At the ML-r2SCAN + spin-orbit coupling level, BaMg2Zr2O7 in Imm2 shows a spin-splitting strength α in the conduction band of 0.0790 eV Å.
At the ML-r2SCAN + spin-orbit coupling level, Sr3HfTi2O9 in P-3m1 shows a spin-splitting strength α in the conduction band of 0.0000 eV Å.
At the ML-r2SCAN + spin-orbit coupling level, Li2SnGe2O6(OH)2 in Pc shows a spin-splitting strength α in the conduction band of 0.0475 eV Å.
According to ML-r2SCAN + spin-orbit coupling, Tl3PbCd2F9 in P-3m1 has a spin-splitting strength α in the conduction band of 0.0000 eV Å.
At the ML-r2SCAN + spin-orbit coupling level, Ag2PbSn2F8 in R-3m shows a spin-splitting strength α in the conduction band of 0.0000 eV Å.
According to ML-r2SCAN + spin-orbit coupling, Zr4RhO9 in P2/c has a spin-splitting strength α in the conduction band of 0.0000 eV Å.
According to ML-r2SCAN + spin-orbit coupling, Ca2As2S6 in C2/m has a spin-splitting strength α in the conduction band of 0.0000 eV Å.
At the ML-r2SCAN + spin-orbit coupling level, CsLiMgH4 in P63 shows a spin-splitting strength α in the conduction band of 0.0959 eV Å.